Machine-learning estimates, not calculations

Formula & Theory & Remark & Work of separation [J/m²] \\
\hline
film of Ruddlesden-Popper Ca₃Ti₂O₇(110) on tetragonal BaCu₂O₂(100) & ML-r2SCAN+rVV10 & - & 1.3 \\
P42/mmc PtS(100) on P63/mmc YSF(0001) & ML-r2SCAN+rVV10 & - & 0.77 \\
P63/mmc C(0001) on I4/m Hf5Te4(110) & ML-r2SCAN+rVV10 & - & 0.41 \\
film of trigonal Co₂AlSi₂(01-11) on stannite Cu₂CdSnTe₄(101) & ML-r2SCAN+rVV10 & this method failed a lab check: work of separation & 1.34 \\
film of hexagonal Ti(10-11) on cubic NdB₆(111) & ML-r2SCAN+rVV10 & - & 3.72 \\
P63/mmc Ti(10-10) on Pm-3m LaCd(100) & ML-r2SCAN+rVV10 & - & 2.58 \\
film of hexagonal PtSn(10-11) on tetragonal Hf₂Ge(101) & ML-r2SCAN+rVV10 & - & 3.35 \\
film of L10 MnPt(110) on tetragonal Ti₂N(110) & ML-r2SCAN+rVV10 & - & 4.09 \\
Fm-3m KI(110) on I-42m Cu2CdSiTe4(110) & ML-r2SCAN+rVV10 & - & 0.36 \\
R-3m PtCoO2(01-12) on P63/mmc NiSb(10-11) & ML-r2SCAN+rVV10 & - & 1.86 \\
film of cubic LiZn(100) on L21 Co₂MnSn(100) & ML-r2SCAN+rVV10 & - & 3.63 \\
film of face-centered cubic Ni(100) on rhombohedral BaSiF₆(11-20) & ML-r2SCAN+rVV10 & this method failed a lab check: work of separation & 0.45 \\
film of orthorhombic V₃B₄(110) on rhombohedral RbLaSe₂(10-14) & ML-r2SCAN+rVV10 & this method failed a lab check: work of separation & 1.05 \\
film of hexagonal FeSn(0001) on α-Al(111) & ML-r2SCAN+rVV10 & - & 2.75 \\
film of tetragonal RbN₃(001) on tetragonal CdZnTe₂(112) [zincblende (110)] & ML-r2SCAN+rVV10 & - & 0.46 \\
film of trigonal TiTe₂(0001) on thortveitite-type In₂Si₂O₇(110) & ML-r2SCAN+rVV10 & this method failed a lab check: work of separation & 0.41 \\
TaN-terminated TaN(11−21) (ε-TaN structure) covered by AgMg(110) & ML-r2SCAN+rVV10 & this method has passed no lab check, and failed one on pairs that react & 2.16 \\
Cmce Ga(111) on I4/mcm CsN3(110) & ML-r2SCAN+rVV10 & this method failed a lab check: work of separation & 0.24 \\
Pnma Co2Si(100) on I4/mmm TaNi2(112) & ML-r2SCAN+rVV10 & - & 5.37 \\
film of fluorite-type DyH₂(110) on TiO₂(110) (P4₂/mnm) & ML-r2SCAN+rVV10 & this method failed a lab check: work of separation & 1.88 \\
film of orthorhombic Mo₂C(010) on TiO₂(101) (P4₂/mnm) & ML-r2SCAN+rVV10 & this method failed a lab check: work of separation & 2.97 \\
film of orthorhombic GeSe(001) on α-Li₃N(10-10) & ML-r2SCAN+rVV10 & - & 1 \\
film of hexagonal LaSeF(0001) on wurtz-stannite Cu₂HgSiS₄(010) & ML-r2SCAN+rVV10 & - & 0.42 \\
film of cubic NbC(100) on rhombohedral NaRhO₂(0001) & ML-r2SCAN+rVV10 & this method failed a lab check: work of separation & 0.7 \\
film of rhombohedral NaBiO₃(0001) on rock-salt KH(100) & ML-r2SCAN+rVV10 & - & 0.57 \\
film of WC-type MoP(10-10) on hexagonal Hf(0001) & ML-r2SCAN+rVV10 & - & 4.63 \\
film of face-centered cubic Ag(100) on cubic Cs₂PtCl₆(100) & ML-r2SCAN+rVV10 & this method failed a lab check: work of separation & 0.26 \\
P63/mmc AuSn(0001) on P43212 SiO2(100) & ML-r2SCAN+rVV10 & this method failed a lab check: work of separation & 1.89 \\
Cmcm SrSn(010) on P-3m1 HfTe2(0001) & ML-r2SCAN+rVV10 & - & 0.82 \\
MgSiN₂(100) (β-NaFeO2 type) covered by CuPd(110) & ML-r2SCAN+rVV10 & this method failed its lab check & 2.11 \\
Fm-3m YSb(100) on P63/mcm Y5Ge3(10-10) & ML-r2SCAN+rVV10 & - & 1.51 \\
film of cubic PrB₆(111) on L21 Co₂MnSn(100) & ML-r2SCAN+rVV10 & - & 3.24 \\